Estimated by a model fitted to DFT

baddeleyite-type HfO2, interstitial H paired with the K interstitial at nearest-neighbour distance
functional: ML-HSE06
remark: shallow levels aren't counted
energy of the +2/0 transition above the valence band top: 3.74 eV

β-Ga2O3 [C2/m], complex of Cl on the O site and a N atom at an interstitial site
functional: estimated HSE06
remark: shallow levels aren't counted
ε(+2/0) above the valence band maximum: 1.92 eV

m-ZrO2, Sc on Zr's site next to interstitial N
functional: surrogate HSE06
remark: shallow levels aren't counted
+2/+1 thermodynamic level (from VBM): 1.39 eV

4H-SiC, S occupying one C site with interstitial Cr as its nearest neighbour
functional: ML-predicted HSE06
remark: shallow levels aren't counted
+4/+3 level relative to the VBM: 0.16 eV

anatase TiO2, Co at an interstitial site as a nearest neighbour of one Mg atom in place of a host Ti atom
functional: estimated HSE06
remark: shallow levels aren't counted
+3/+1 ionization level above the VBM: 0.88 eV

α-GaN, As atom occupying a Ga site paired with P substituting for N
functional: ML-predicted HSE06
remark: shallow levels aren't counted
ε(+2/0) referenced to the valence band edge: 2.35 eV

orthorhombic Si2N2O, Ti occupying one Si site adjacent to Fe at a site normally held by Si
functional: ML-estimated HSE06
remark: shallow levels aren't counted
transition level above valence band (0/-1): 1.25 eV

beta-Si3N4, As_Si-Cd_Si pair
functional: ML-HSE06
remark: shallow levels aren't counted
thermodynamic charge transition level (+1/0) from the valence band: 0.3 eV

hexagonal La2O3, Ba_La-Nb_La pair
functional: ML-estimated HSE06
remark: shallow levels aren't counted
ε(+2/+1) above the valence band maximum: 0.54 eV

bixbyite In2O3 [Ia-3], Ni_In-H_i pair
functional: ML-HSE06
remark: shallow levels aren't counted
ε(+1/0) above the valence band maximum: 0.65 eV

zinc-blende GaAs [F-43m], Ag_Ga substitution paired with a Sn atom occupying a Ga site
functional: ML-HSE06
remark: shallow levels aren't counted
+1/0 ionization level above the VBM: 0 eV

diamond-cubic Ge, nearest-neighbor pair of bismuth in place of one germanium atom and substitutional gold on the germanium sublattice
functional: ML-estimated HSE06
remark: shallow levels aren't counted
energy of the -1/-2 transition above the valence band top: 0.71 eV

fluorite CeO2, Al substituting for Ce paired with a Ta atom occupying a Ce site
functional: ML-predicted HSE06
remark: shallow levels aren't counted
transition level above valence band (+2/+1): 0.81 eV

diamond cubic Si [Fd-3m], vanadium (V, which isn't a vacancy) on Si's site next to interstitial Fe
functional: estimated hybrid DFT (HSE06)
remark: shallow levels aren't counted
(+1/0) donor level above the valence band: 0.66 eV

InGaZnO4 [P2/m], Ag on Zn's site next to As on Zn's site, an ordered alloy
functional: ML-estimated HSE06
remark: shallow levels aren't counted
+3/+2 ionization level above the VBM: 0.01 eV

MgO [Fm-3m], nearest-neighbor pair of interstitial beryllium and gallium replacing a magnesium atom
functional: estimated HSE06
remark: shallow levels aren't counted
transition level above valence band (+1/-1): 6.01 eV

Hf0.5Zr0.5O2 in hafnia's polar orthorhombic form, with Hf and Zr in alternate (001) planes, iron on the hafnium site next to nitrogen in place of one oxygen atom
functional: ML-HSE06
remark: shallow levels aren't counted
location of ε(0/-1) above the valence band edge: 2.29 eV

zinc-blende AlAs [F-43m], Mg_Al-P_Al complex
functional: ML-predicted HSE06
remark: shallow levels aren't counted
0/-1 level, VBM-referenced: 1.56 eV

cubic diamond (C), B on C's site next to Sc on C's site
functional: estimated HSE06
remark: shallow levels aren't counted
thermodynamic charge transition level (+1/0) from the valence band: 0.69 eV

h-BN, carbon on the boron site paired with gallium at a nitrogen site
functional: estimated HSE06
remark: shallow levels aren't counted
ε(0/-1) referenced to the valence band edge: 3.53 eV

zinc-blende CdTe, nearest-neighbour configuration of interstitial Cu and the F_Te substitutional defect
functional: ML-predicted HSE06
remark: shallow levels aren't counted
+2/0 level relative to the VBM: 1.01 eV

wurtzite AlN, 1NN complex of a single Ge atom replacing Al with a single As atom replacing N
functional: ML-HSE06
remark: shallow levels aren't counted
transition level above valence band (+2/+1): 0.55 eV

Cu2O [Pn-3m], complex of Cd substituting for Cu and Zr substituting for Cu
functional: ML-estimated HSE06
remark: shallow levels aren't counted
+1/0 level, VBM-referenced: 1.32 eV

α-Al2O3, complex of an empty Al lattice site and the Se-on-O substitution at nearest-neighbour separation
functional: ML-HSE06
remark: shallow levels aren't counted
-1/-2 thermodynamic level (from VBM): 3.03 eV

rutile GeO2, Se-on-O substitution directly beside Zn substituting for Ge
functional: surrogate HSE06
remark: shallow levels aren't counted
position of the +2/0 level above the VBM: 1.29 eV

HfSiO4 [I41/amd], vacant hafnium site beside aluminum substituting for hafnium
functional: ML-HSE06
remark: shallow levels aren't counted
ε(0/-1) above the valence band maximum: 1.3 eV

cubic CaF2, 1NN complex of one Y atom in place of a host Ca atom with a single Sc atom replacing Ca
functional: estimated HSE06
remark: shallow levels aren't counted
transition level above valence band (0/-2): 9.3 eV

alpha-quartz SiO2 [P3221], Cu on the Si sublattice and a single K interstitial on neighbouring sites
functional: ML-estimated HSE06
remark: shallow levels aren't counted
0/-1 ionization level above the VBM: 2.57 eV